Properties predicted by machine learning for materials that may not exist:

Formula & Symmetry & Case & Theory & Result \\
\hline
AgNi$_{2}$Ti(001) surface & Pmmn & - & an ML model of the study of adsorption in HSE06+D4 (starting from r²SCAN's structures) & adsorption energy of nitrogen from HSE06 with the D4 dispersion correction 0.0 eV \\
Ir$_{17}$Os$_{9}$Re$_{3}$Sc$_{6}$Zn$_{2}$(21-30) surface & P6$_{3}$/m & - & ML-RPBE & ΔE_C (RPBE) 1.1 eV \\
CuTe$_{5}$(100) surface & Cmcm & - & an ML model of the study of adsorption in HSE06+D4 (starting from r²SCAN+rVV10's structures) & adsorption energy of hydrogen from HSE06 with the D4 dispersion correction 0.3 eV \\
Ag$_{12}$La$_{2}$Pd$_{5}$(10-14) surface & R-3m & - & ML-DFT-r2SCAN & ΔE_H* (r2SCAN) -0.5 eV \\
Ti6Ga2C & P-62m & (10-10) surface & ML-RPBE & RPBE-calculated adsorption energy E$_{ads}$ for N$_{2}$ -2.7 eV \\
Mn2ScPdC & P4/mmm & (100) surface & ML-DFT-r2SCAN & ΔE$_{ads}$(CO) at the r²SCAN level -2.1 eV \\
zirconium mononitride(10-11) surface & P-3 & - & an ML model of the study of adsorption in HSE06 (starting from r²SCAN's structures) & HSE06 adsorption energy of O -2.5 eV \\
Ba$_{4}$O$_{10}$ReTi$_{2}$(100) surface & P2$_{1}$ & - & ML-DFT-r2SCAN & ΔE_H* (r2SCAN) -0.4 eV \\
NaYBr4 & P2/c & (100) surface & an ML model of the study of adsorption in HSE06 (starting from r²SCAN's structures) & HSE06 adsorption energy of O 2.6 eV \\
Co$_{4}$S$_{5}$Zn(1110) surface & I-4m2 & - & an ML model of the study of adsorption in HSE06+D4 (starting from r²SCAN's structures) & OH adsorption energy (HSE06+D4) 0.6 eV \\
Al$_{3}$Ga$_{2}$Ir$_{6}$Zn(100) surface & Immm & - & ML-RPBE & ΔE_N (RPBE) 0.2 eV \\
MgIn4Sn & P-6m2 & (20-21) surface & an ML model of the study of adsorption in HSE06 (starting from r²SCAN's structures) & HSE06 adsorption energy of H 0.3 eV \\